K4Li3Tl2Al3F18 (Immm); ML-r²SCAN; shear modulus 29.0 GPa
largely disordered Ca on amorphous Al2O3 with 7 O/nm² between them; ML-r²SCAN (remark: a learned potential made the glass); unrelaxed work of separation 2.54 J/m²